Ba2Pd4AuIn3 (P-4m2), (112) slab
functional: ML-DFT-r2SCAN
γ_surf: 0.73 J/m2